Rough figures, taken from calculations and perturbed at random

| compound | system | method | remark | complex binding energy with E_F at the conduction band's bottom [eV] |
|---|---|---|---|---|
| monoclinic HfO2 | substitutional Nb on the Hf sublattice next to substitutional S on the O sublattice | approximate HSE06 | some electrons of Nb_Hf–S_O(-2) may be the host's own; a level of Nb_Hf–S_O may be missing | 0.08 |